Estimated by a model fitted to DFT

Au(111)–antifluorite-structured Na$_{2}$O(110) interface; surrogate r2SCAN+rVV10 (remark: this method failed a lab check: a work of adhesion's change between two substrates); interfacial work of separation: 0.91 J m-2
PdTe(10$\bar{1}$0) [P6$_{3}$/mmc] on a Mg$_{3}$Sb$_{2}$(10$\bar{1}$1) [P$\bar{3}$m1] substrate; surrogate r2SCAN+rVV10 (remark: this method failed a lab check: work of separation); interfacial work of separation: 0.58 J m-2
Ag$_{3}$Sn(001) [Pmmn] on a BN(0001) [P6$_{3}$/mmc] substrate; surrogate r2SCAN+rVV10 (remark: this method failed a lab check: work of separation); interfacial work of separation: 0.35 J m-2
P6/mmm SrPd5(0001) on C2/m NbTe2(20-1); surrogate r2SCAN+rVV10; interfacial work of separation: 1.81 J m-2
Ir$_{2}$Si(010) [Pnma] on a Fe(110) [Im$\bar{3}$m] substrate; surrogate r2SCAN+rVV10; interfacial work of separation: 4.64 J m-2
P6/mmm AlB2(10-12) on P6/mmm VB2(10-12); surrogate r2SCAN+rVV10; interfacial work of separation: 4.64 J m-2
CdS(110) [F$\bar{4}$3m] on a MgH$_{2}$(101) [P4$_{2}$/mnm] substrate; surrogate r2SCAN+rVV10; interfacial work of separation: 0.72 J m-2
ZrNi$_{3}$(10$\bar{1}$1) [P6$_{3}$/mmc] on a VH$_{2}$(111) [Fm$\bar{3}$m] substrate; surrogate r2SCAN+rVV10; interfacial work of separation: 3.4 J m-2
Al(001)–rock salt-structured BaO(001) interface; surrogate r2SCAN+rVV10 (remark: this method failed a lab check: a work of adhesion's change between two substrates); interfacial work of separation: 1.07 J m-2
NdHg(100) [Pm$\bar{3}$m] on an YGe(001) [Cmcm] substrate; surrogate r2SCAN+rVV10; interfacial work of separation: 1.9 J m-2
Fd-3m Si(100) on P-3m1 Rb2PtC2(10-10); surrogate r2SCAN+rVV10; interfacial work of separation: 0.94 J m-2
WN(10$\bar{1}$0) [P$\bar{6}$m2] on a FeAs$_{2}$(101) [Pnnm] substrate; surrogate r2SCAN+rVV10 (remark: this method failed a lab check: work of separation); interfacial work of separation: 1.73 J m-2